Specification: ML-estimated volume modulus of Rb3NaTe2O8, 45.3 GPa
Specification: ML-estimated volume modulus of C₀.₃Ni₀.₇, 188 GPa
Specification: ML-estimated volume modulus of Eu₁₅C₁₉, 63 GPa
Specification: ML-estimated volume modulus of Mn₄H₆O, 126 GPa
Specification: ML-estimated volume modulus of Mn₃Si₀.₁P₀.₉, 107 GPa
Specification: ML-estimated volume modulus of RhHO₂, 190 GPa